Machine-learning estimates, not calculations

ML-r2SCAN+rVV10 gives an I4/mcm Ta₂Si (101)/Cmcm Zr₃AlN (001) junction a work of separation of 3.32 J/m². ML-r2SCAN+rVV10 predicts that a Fm3̄m Al (111)/Pnma LaCrO₃ (110) junction (remark: this method failed a lab check: work of separation) has a work of separation of 1.89 J/m². ML-r2SCAN+rVV10 predicts that a Fm3̄m ZrN (100)/R3̄ BaSnF₆ (112̄0) junction (remark: this method failed a lab check: work of separation) has a work of separation of 2.13 J/m². ML-r2SCAN+rVV10 gives a P4/nmm CaHBr (001)/Pm3̄m TlBr (110) junction a work of separation of 0.24 J/m². ML-r2SCAN+rVV10 predicts that P6/mmm HfB2(0001) on Fd-3m LaMg2(111) has a work of separation of 4.47 J/m². ML-r2SCAN+rVV10 gives P63/mmc Hf2S(0001) on P3121 AlPO4(0001) (remark: this method failed a lab check: work of separation) a work of separation of 2.24 J/m². ML-r2SCAN+rVV10 gives an Ia3̄ Pr₂O₃ (100)/I4/mmm Ba₄As₂O (001) junction a work of separation of 1.18 J/m². ML-r2SCAN+rVV10 gives a P4/nmm LaOF (100)/P1̄ Te₃SeO₈ (001) junction a work of separation of 0.5 J/m². ML-r2SCAN+rVV10 predicts that a P3̄m1 CaMg₂Bi₂ (0001)/P6₃/mmc BaAgSb (0001) junction has a work of separation of 0.87 J/m². ML-r2SCAN+rVV10 predicts that a P6₄22 TaSi₂ (101̄0)/C2/m CuAl (001) junction has a work of separation of 3.29 J/m². ML-r2SCAN+rVV10 gives a Fm3̄m SrSe (100)/Fddd BaAu₂P₄ (001) junction a work of separation of 0.55 J/m². ML-r2SCAN+rVV10 gives a P4₂/mnm CoGa₃ (111)/Im3̄m Cr (100) junction a work of separation of 2.98 J/m². ML-r2SCAN+rVV10 predicts that a P6/mmm LaZn₅ (0001)/Fm3̄m Ag (100) junction has a work of separation of 2.31 J/m². ML-r2SCAN+rVV10 gives a Pm3̄m ScPt₃ (100)/Pnma NdRhO₃ (001) junction (remark: this method failed a lab check: work of separation) a work of separation of 3.04 J/m². ML-r2SCAN+rVV10 predicts that an Aea2 Si₂CN₄ (100)/Fd3̄m C (110) junction has a work of separation of 2.07 J/m². ML-r2SCAN+rVV10 predicts that a R3̄m Pt₃Te₄ (0001)/C2/m TaAs₂ (201̄) junction has a work of separation of 0.74 J/m². ML-r2SCAN+rVV10 predicts that a Fm3̄m Co (111)/R3̄m BaTiF₆ (101̄0) junction (remark: this method failed a lab check: work of separation) has a work of separation of 0.32 J/m². ML-r2SCAN+rVV10 predicts that an I4/mmm Gd₂BiO₂ (001)/Pnma YScO₃ (001) junction (remark: this method failed a lab check: work of separation) has a work of separation of 1.82 J/m². ML-r2SCAN+rVV10 gives a Pnma GeS (001)/Fm3̄m BaSe (100) junction a work of separation of 0.31 J/m². ML-r2SCAN+rVV10 predicts that an Im3̄m Na (100)/Fm3̄m Au (100) junction has a work of separation of 1.62 J/m². ML-r2SCAN+rVV10 gives a Fm3̄m VN (100)/Fm3̄m NiO (100) junction (remark: this method failed a lab check: work of separation) a work of separation of 2.88 J/m². ML-r2SCAN+rVV10 predicts that a P6₃/mcm Ta₅N₆ (0001)/P4/mmm FeNi (101) junction has a work of separation of 3.06 J/m². ML-r2SCAN+rVV10 predicts that a Pnma Sr₃GeO (100)/Pm3̄m PbTiO₃ (110) junction has a work of separation of 1.4 J/m². ML-r2SCAN+rVV10 gives a P6₃/mmc Re (101̄0)/Fm3̄m ThGe (100) junction a work of separation of 3.78 J/m². ML-r2SCAN+rVV10 gives a Cmcm FeAl₆ (100)/P4/mmm Ba₂Nb₅O₉ (001) junction a work of separation of 1.54 J/m². ML-r2SCAN+rVV10 gives Pm-3m TmIn3(110) on Fm-3m Au(111) a work of separation of 2.34 J/m². ML-r2SCAN+rVV10 gives a Fm3̄m PtSn₂ (110)/P6₃/mmc Dy (0001) junction a work of separation of 2.61 J/m². ML-r2SCAN+rVV10 predicts that a Fm3̄m RbF (100)/P4/nmm LaOF (100) junction has a work of separation of 0.81 J/m². ML-r2SCAN+rVV10 gives a R3̄m Sr₂NI (101̄4)/P6̄2m SrP (101̄0) junction a work of separation of 0.69 J/m². ML-r2SCAN+rVV10 gives a Pm3̄m LaSn₃ (100)/Fm3̄m Cu (111) junction a work of separation of 2.21 J/m². ML-r2SCAN+rVV10 gives a P2₁/c LaTaO₄ (100)/Pnma LaGaO₃ (001) junction a work of separation of 1.58 J/m². ML-r2SCAN+rVV10 gives a Pm3̄m ThTe (100)/P6/mmm LaGa₂ (101̄2) junction a work of separation of 2.83 J/m².